Q: What does ML-r2SCAN+rVV10 with HSE06 band edges give for a Ba interstitial (Baᵢ) in BaSr₅GeTe₆Se₃ (space group P6₃mc, #186) (Δμ at the growth limit of lowest defect ΔH_f) (remark: further charges may be stable)?
A: The midgap formation energy is 2.8 eV.

Q: What does ML-HSE06 give for a (102)-oriented LiGa₃P₂Se₂ surface (space group Fmm2, #42) (from the bulk band edges)?
A: The valence band maximum below the vacuum level is 5.9 eV.

Q: What does ML-r2SCAN+U give for a neutral Bi vacancy (VBi) in Bi₂Cr₃O₈ (space group P6₃mc, #186) (Bi-rich limit)?
A: The defect formation enthalpy ΔH_f is 3.6 eV.

Q: What does ML-r2SCAN+rVV10 with HSE06 band edges give for TiS₃ monolayer supported on NiAl(110) (remark: this method failed a lab check)?
A: The Schottky barrier to the conduction band is 0.1 eV.

Task: estimate the ML-r2SCAN result for the Rh host with B solute at T = 650 K.
Answer: intergranular segregation free energy -1.2 eV

Q: What does ML-r2SCAN give for glassy sodium-indium-selenium-sulfur (15 at.% Na, 8 at.% In, 40 at.% Se and 37 at.% S) (remark: a learned potential made the glass)?
A: The total dielectric constant (electronic + ionic) is 10.

Q: What does ML-HSE06 give for K₂Pd₃US₆ (space group Fmmm, #69)?
A: The predicted band-gap energy is 1.7 eV.

Task: estimate the ML-r2SCAN+rVV10 with HSE06 band edges result for Fm-3m Al(111) on I4/mmm Bi2O2Te(103) (remark: this method failed a lab check).
Answer: Schottky barrier to the conduction band -0.5 eV

Q: What does ML-r2SCAN+rVV10 give for TiAl(101) on Li2SiO3(100) (lithium metasilicate structure) (remark: this method failed a lab check)?
A: The work of interfacial separation per unit area is 0.6 J m-2.

Q: What does ML-r2SCAN give for BaZn₂Ga₉Co₃Rh (space group I4/mmm, #139)?
A: The ω_p is 3.2 eV.

Q: What does ML-r2SCAN+rVV10 give for cubic Fe(100)/stannite Cu₂CdSnTe₄(101) (remark: this method failed a lab check)?
A: The interface separation energy is 1.9 J m-2.

Q: What does ML-r2SCAN+U give for ScInCrF₆ (space group C2, #5)?
A: The effective mass (holes) is 29 m_e.

Task: estimate the ML model of a dielectric-dependent hybrid + SOC result for the junction between β-Al₀.₂₅In₀.₂₅Ga₁.₅O₃ and β-Ga₁.₅In₀.₅O₃ on a (001) β-In₀.₂₅Ga₁.₇₅O₃ substrate (remark: this method failed a lab check).
Answer: CBO (β-In₀.₅Ga₁.₅O₃ relative to β-Al₀.₂₅In₀.₂₅Ga₁.₅O₃) -0.3 eV

Task: estimate the ML-r2SCAN result for NbV₂S₃ (space group P4, #75).
Answer: mean linear CTE at room temperature 10 ppm/K

Q: What does ML-r2SCAN give for Sc₈Ni₄CN (space group C2/m, #12)?
A: The predicted band-gap energy is 0.0 eV.

Q: What does ML-r2SCAN+rVV10 give for glassy Si₂₃.₂P₅.₈Zn₅.₁O₆₅.₉ (remark: a learned potential made the glass)?
A: The Young's modulus (Y) is 57 GPa.

Q: What does ML-r2SCAN+rVV10 with HSE06 band edges give for BiOCl monolayer supported on Ir(110) (remark: this method failed a lab check)?
A: The Schottky barrier to the conduction band is -0.2 eV.

Task: estimate the ML-r2SCAN result for Sr₆TiO₈ (space group Fm3̄m, #225).
Answer: high-frequency dielectric constant ε_∞ 3.5

Q: What does ML-r2SCAN+rVV10 give for a dilute substitutional O impurity (OC) in C (space group P6₃/mmc, #194)?
A: The heat of solution ΔH_sol from the pure element is 3.2 eV.

Task: estimate the ML-r2SCAN with hybrid band edges result for an a-Ca₂La₂O₅ gate dielectric on 3C-SiC (remark: a learned potential made the glass; this method failed a lab check).
Answer: CBO (Ca₂La₂O₅ relative to 3C-SiC) 2.5 eV

Task: estimate the ML-r2SCAN+rVV10 with HSE06 band edges result for MoTe₂ monolayer supported on NbS₂ (remark: this method failed a lab check).
Answer: Schottky barrier to the conduction band 1.4 eV

Task: estimate the ML-r2SCAN result for a (110)-oriented MgO₃ surface (space group Imm2, #44).
Answer: E_surf 0.7 J m-2

Task: estimate the ML-r2SCAN+rVV10 result for I41/amd Sn(110) on Immm Na2PtO2(011), fit 4 (remark: this method failed a lab check).
Answer: interface separation energy 0.5 J m-2

Q: What does ML-DD-r2SCANH with spin-orbit coupling give for SrTi3CdO8 (space group P63mc)?
A: The predicted band-gap energy is 4.9 eV.

Q: What does ML-r2SCAN give for melt-quenched amorphous nickel-copper-silicon (68 at.% Ni, 5 at.% Cu and 27 at.% Si) (remark: a learned potential made the glass)?
A: The gravimetric density is 7.7 g/cm3.

Q: What does ML-r2SCAN+rVV10 give for a (001)-oriented α-Rb₂C₂O₄ surface?
A: The valence band maximum below the vacuum level is 4.7 eV.

Task: estimate the ML-r2SCAN with HSE06 band edges result for the Zr₃Si₂–6H-SiC(0001̄) interface (remark: this method failed a lab check).
Answer: Schottky barrier to the conduction band 1.0 eV

Q: What does ML-r2SCAN+rVV10 give for SnS monolayer supported on In(001)?
A: The unrelaxed work of adhesion is 0.5 J m-2.

Q: What does ML-r2SCAN give for a (100)-oriented Y₃MgAl surface (space group Cmcm, #63)?
A: The workfunction is 3.4 eV.

Task: estimate the ML-r2SCAN result for amorphous Al71Si17Ba12 oxide (remark: a learned potential made the glass).
Answer: total dielectric constant (electronic + ionic) 8

Task: estimate the ML-r2SCAN with HSE06 band edges result for an Al-on-Ge substitution (AlGe) in ZnGeN₂ (space group Pna2₁, #33) (remark: further charges may be stable).
Answer: acceptor ionization energy (-1/0) 0.4 eV

Task: estimate the ML-HSE06 result for the (101) surface of LaBO3 (space group Pnma) (from the bulk band edges).
Answer: valence band maximum below the vacuum level 6.7 eV